# Learned estimates of DFT results for known or invented materials

Formula & Symmetry & Case & Functional & Remark & Result \\
\hline
monoclinic LiVAg$_{6}$Pd$_{2}$O$_{10}$ & P2$_{1}$ & - & ML-r2SCAN & - & electron effective mass 1.61 m_e \\
amorphous Si90La5Mg5 oxynitride with 22% N & - & - & ML-r2SCAN & a learned potential made the glass & formation energy -2.47 eV/atom \\
tetragonal MoMnIr$_{6}$ & P4/mmm & - & ML-r2SCAN & - & formation energy -0.33 eV/atom \\
monoclinic Bi$_{14}$O$_{16}$(SeO$_{4}$)$_{5}$ & C2 & N$_{\mathrm{O}}$ defect & ML-r2SCAN with HSE06 band edges & further charges may be stable & transition level above valence band (0/-1) 1.21 eV \\
monoclinic Ti$_{3}$Te & C2/m & - & ML-HSE06 & - & estimated band gap 0.00 eV \\
tetragonal KRuIrAs$_{2}$ & I-4m2 & - & ML-r2SCAN & - & bulk modulus 56 GPa \\
interface between Re (0001) and rutile-type SnO$_{2}$ (110) & - & - & ML-r2SCAN+rVV10 with HSE06 band edges & - & electron barrier -0.14 eV \\
RuAl on β-Ga2O3(-201) & - & - & ML-r2SCAN & - & interface energy -0.54 J/m² \\
Si$_{0.52}$Ta$_{0.32}$La$_{0.16}$O$_{2.08}$ glass & - & - & an ML model of a learned potential & - & density 4.58 g/cm³ \\
P-3m1 Sc$_{2}$C (0001) on Pnma BiCuS$_{2}$ (001) & - & - & ML-r2SCAN+rVV10 & this method failed a lab check & work of separation 3.37 J/m² \\
MgSiAsP & I212121 & interstitial S & an ML model of the study of a defect (r2SCAN, against HSE06's band edges) & further charges may be stable & defect's formation energy in mid-gap, under the growth that favours it 2.73 eV \\
P6$_{3}$mc CdSe (10-10)/P-4m2 InGaP$_{2}$ (100) [zincblende (110)] & - & - & ML-r2SCAN+rVV10 with HSE06 band edges & - & valence offset (film less substrate) -0.49 eV \\
Si$_{0.39}$Te$_{0.41}$Se$_{0.2}$ glass & - & - & ML-r2SCAN+rVV10 & a learned potential made the glass & Young's modulus 18.6 GPa \\
orthorhombic Rb$_{2}$ZrPb$_{2}$ & Cmcm & (011) face & ML-r2SCAN+rVV10 & - & work function 2.33 eV \\
R-3m RbSmS$_{2}$ (10-14)/P2$_{1}$/c TaON (100) & - & - & ML-r2SCAN+rVV10 with HSE06 band edges & 4f levels left out & valence offset (film less substrate) 1.27 eV \\
tetragonal Ba$_{3}$CrFe$_{3}$As$_{2}$O$_{16}$ & P4mm & - & ML-HSE06 & - & estimated band gap 2.02 eV \\